Machine-learning estimates, not calculations

Compound	Functional	Remark	Ideal work of separation (W_sep) [J/m2]
Cmcm FeAl6(001) on a F-43m TiCoSb(110) substrate	ML-r²SCAN+rVV10	this method failed a lab check: work of separation	2.6